Rough figures, taken from calculations and perturbed at random.

The table lists the approximate DFT (r2SCAN) E$_{seg}$ (relative to bulk GaAs) for In_Al or In_Ga at the Al$_{0.5}$Ga$_{0.5}$As/GaAs(001) interface (incorporated dose: 1.56x10^14 at/cm2) as -0.06 eV.
In approximate DFT (r2SCAN), the E$_{seg}$ (relative to bulk GaAs) associated with B_Ga or B_In at the In$_{0.25}$Ga$_{0.75}$As/GaAs(001) interface (incorporated dose: 1.56x10^14 at/cm2) is about -0.09 eV.
The table lists the approximate DFT (r2SCAN) E$_{seg}$ (relative to bulk Si$_{0.5}$Ge$_{0.5}$) for N incorporated on Ge or Si sites at the boundary between the Si$_{0.5}$Ge$_{0.5}$ layer and the underlying Si(001) (incorporated dose: 1.69x10^14 at/cm2) (remark: another sort of site lies lower; the alloy is an ordered stand-in) as -0.18 eV.
System: O replacing N at the interface between AlN and the GaN(0001) substrate (incorporated dose: 0.71x10^14 at/cm2); functional: approximate DFT (r2SCAN); E$_{seg}$ (relative to bulk AlN): about 0.1 eV.
